A fitted model's guesses for known or invented materials.

When amorphous Nb-Zr-Ba-O (cation ratio Nb:Zr:Ba = 46:46:8) is calculated with ML-r²SCAN+rVV10 (remark: a learned potential made the glass), the energy of formation from the elements is -3.26 eV atom⁻¹. When interstitial Ta in Ca2Ta2O7 [Imma] is calculated with ML-r²SCAN with HSE06 band edges (remark: further charges may be stable), the (+1/0) level relative to the valence band maximum is 4.24 eV. We ran an ML model of a dielectric-dependent hybrid + SOC on the junction between KNbO3 and NaTaO3 (substrate: LaScO3(001)) (remark: this method failed a lab check) and found that its Ev(first layer) - Ev(second layer) is 0.24 eV. We ran ML-hybrid DFT (HSE06) on interstitial Na in Na4WO5 [I4/m] (remark: further charges may be stable) and found that its (+1/0) level relative to the valence band maximum is 4.16 eV. We ran ML-r²SCAN+rVV10 on Ca2S5Sc2Zn [P21/m] and found that its shear modulus of elasticity is 43.3 GPa. We ran ML-hybrid DFT (HSE06) on the (011) AcAgSrTe3 surface [Cmcm] (from the bulk band edges) and found that its E_vac − E_VBM is 5.74 eV. We ran ML-DFT (r2SCAN) on amorphous Si25.8Mg11.5Ti2.4O45.2N15.1 (remark: a learned potential made the glass) and found that its form. energy is -2.42 eV atom⁻¹. When CsGa2LuNbO10Ru [Cmcm] is calculated with ML-DFT (r2SCAN), the ΔHf is -2.32 eV atom⁻¹.